Estimated by a model fitted to DFT

| crystal | functional | remark | separation work [J/m²] |
|---|---|---|---|
| Pm-3m TmTl(111)/P4/nmm BaHBr(001) stack | ML-r²SCAN+rVV10 | this method failed a lab check: work of separation | 0.61 |
| P-3m1 Cs2PtC2(10-10)/F-43m CuCl(110) stack | ML-r²SCAN+rVV10 | - | 0.47 |
| P63/mmc Tc(10-10) on P-3m1 HfTe2(0001) | ML-r²SCAN+rVV10 | - | 1.38 |
| P63/mcm Nb5N6(10-12) on P-31m PbSb2O6(10-11) | ML-r²SCAN+rVV10 | this method failed a lab check: work of separation | 2.59 |